Estimated by a model fitted to DFT

Fm-3m HfB12(111) on P63/mmc MoTe2(0001)
functional: ML-r2SCAN+rVV10
remark: this method failed a lab check: work of separation
W_sep: 0.49 J/m^2

Li (110)/LaTe (100) junction
functional: ML-r2SCAN+rVV10
W_sep: 0.73 J/m^2

Pd (111)/SrCuAs (10-12) junction
functional: ML-r2SCAN+rVV10
remark: this method failed a lab check: work of separation
W_sep: 2.48 J/m^2

Pd3S (001)/MoP (10-10) junction
functional: ML-r2SCAN+rVV10
W_sep: 2.47 J/m^2

YAg (110)/PdCoO2 (01-12) junction
functional: ML-r2SCAN+rVV10
W_sep: 3.23 J/m^2

Cu2SiSe3 (010)/LaGaO3 (100) junction
functional: ML-r2SCAN+rVV10
W_sep: 1.5 J/m^2

Fm-3m HfO2(110) on Pmc21 ScAlN2(110) [wurtzite (10-10)]
functional: ML-r2SCAN+rVV10
W_sep: 2.43 J/m^2

Na2Te (110)/Y2Ti2O7 (110) junction
functional: ML-r2SCAN+rVV10
W_sep: 0.69 J/m^2

Mg (0001)/β-gallia-type Ga2O3 (100)
functional: ML-r2SCAN+rVV10
remark: this method failed a lab check: a work of adhesion's change between two substrates
W_sep: 0.72 J/m^2

YbIn (110)/PrCd (111) junction
functional: ML-r2SCAN+rVV10
W_sep: 1.76 J/m^2

R-3m NaInSe2(01-12) on P213 FeSi(110)
functional: ML-r2SCAN+rVV10
W_sep: 1.06 J/m^2

P42/nmc HfO2(001) on Fm-3m Cs2SnCl6(100)
functional: ML-r2SCAN+rVV10
W_sep: 0.27 J/m^2